Surrogate-model predictions

We ran ML-estimated r2SCAN+rVV10 on P63/mmc CuS(0001) on F-43m CdTe(100) (remark: this method failed a lab check: work of separation) and found that its work of separation is 0.6 J/m^2.

We ran ML-estimated r2SCAN+rVV10 on Pnma ZrGe(110) on P-6m2 WC(10-11) and found that its work of separation is 3.2 J/m^2.